# Values estimated by a neural network

- CaAlV9CoP2O24 (space group P-1): ML-r²SCAN+U energy separation to the next valence band of the same spin 0.066 eV
- CaF9K3V2 (space group P-3m1): ML-r²SCAN+U energy separation to the next valence band of the same spin 0.002 eV
- Cr2Cu2GeS6 (space group C2/m): ML-DFT (r2SCAN) energy separation to the next valence band of the same spin 0.047 eV
- Cs2CoI4 (space group Pnma): ML-r²SCAN+U+rVV10 energy separation to the next valence band of the same spin 0.000 eV
- Li2MnO6Te (space group R3): ML-r²SCAN+U energy separation to the next valence band of the same spin 0.019 eV
- KNiO8Se2 (space group P-1): ML-r²SCAN+U energy separation to the next valence band of the same spin 0.176 eV
- C28H24Co2N6O12 (space group P-1): ML-r²SCAN+rVV10 energy separation to the next valence band of the same spin 0.051 eV
- F6Hg2Mn2Se (space group Fd-3m): ML-r²SCAN+U energy separation to the next valence band of the same spin 0.015 eV
- F8Li2NpTl (space group I-4): ML-DFT (r2SCAN) energy separation to the next valence band of the same spin 0.434 eV
- Br3CsNi (space group P63/mmc): ML-r²SCAN+U+rVV10 energy separation to the next valence band of the same spin 0.001 eV
- BrFe2NbO4 (space group C2/c): ML-r²SCAN+U energy separation to the next valence band of the same spin 0.008 eV
- Cu3La2O7Sr (space group Pbam): ML-r²SCAN+U energy separation to the next valence band of the same spin 0.001 eV
- F6MnSr2 (space group P42/mnm): ML-r²SCAN+U energy separation to the next valence band of the same spin 0.007 eV
- MnO6PtRh2 (space group R3): ML-r²SCAN+U energy separation to the next valence band of the same spin 0.021 eV
- Ni4RhTaO8 (space group R32): ML-r²SCAN+U energy separation to the next valence band of the same spin 0.016 eV
- FeIn6O12Ti (space group R3m): ML-r²SCAN+U energy separation to the next valence band of the same spin 0.909 eV
- BiCeCrS5 (space group C2/c): ML-r²SCAN+U energy separation to the next valence band of the same spin 0.087 eV
- Fr3Ni8O36Tl9 (space group P-1): ML-r²SCAN+U energy separation to the next valence band of the same spin 0.041 eV
- F5FeMn (space group Cmcm): ML-r²SCAN+U energy separation to the next valence band of the same spin 0.124 eV
- Dy2O7V2 (space group P1): ML-r²SCAN+U energy separation to the next valence band of the same spin 0.040 eV
- Ca2CuH12Lu2O12 (space group P-1): ML-DFT (r2SCAN) energy separation to the next valence band of the same spin 0.559 eV
- K2O8P2U (space group P-3): ML-r²SCAN+U energy separation to the next valence band of the same spin 0.022 eV
- GaH2NiO6P (space group P3121): ML-r²SCAN+U energy separation to the next valence band of the same spin 0.007 eV
- CrMg2O7V (space group Cm): ML-r²SCAN+U energy separation to the next valence band of the same spin 1.308 eV
- Mn5O12V (space group C2/m): ML-r²SCAN+U+rVV10 energy separation to the next valence band of the same spin 0.499 eV
- Fe3K6Na9O20Pa2 (space group Pnc2): ML-r²SCAN+U energy separation to the next valence band of the same spin 0.060 eV
- Cu3O5Ra2 (space group Immm): ML-DFT (r2SCAN) energy separation to the next valence band of the same spin 0.071 eV
- CaGaMgMnO5 (space group C2): ML-r²SCAN+U energy separation to the next valence band of the same spin 0.799 eV
- Cu2MgO6P (space group P1): ML-r²SCAN+U energy separation to the next valence band of the same spin 0.222 eV
- F5Ni3O (space group P21): ML-r²SCAN+U energy separation to the next valence band of the same spin 0.056 eV
- Ac6Cl10Pu (space group P1): ML-r²SCAN+rVV10 energy separation to the next valence band of the same spin 0.152 eV
- CeO6Rb2Sc2 (space group C2/m): ML-r²SCAN+rVV10 energy separation to the next valence band of the same spin 0.016 eV